Output of a DFT surrogate (not calculations).

With ML-HSE06+SOC, we obtain for Al0.75Ga0.25As0.875P0.125/In0.3125Ga0.6875P on GaAs(001) (remark: this method failed a lab check) an electron barrier from the first layer into the second of 0.06 eV.
Calculations on a Mg-for-Y substitution in monoclinic Y<sub>6</sub>Zn<sub>2</sub>Cu<sub>4</sub>O<sub>15</sub> (space group C2/m, no. 12) with ML-DFT-r2SCAN (remark: further charges may be stable) yield a transition level above valence band (0/-1) of 0.55 eV.